A fitted model's guesses for materials that may not exist (not calculations)

bilayer CoI2 by ML-r2SCAN+rVV10 (remark: this method failed a lab check) => work of separation 0.22 J/m²
1T-Nb2CS2 homobilayer by ML-r2SCAN+rVV10 (remark: this method failed a lab check) => work of separation 0.39 J/m²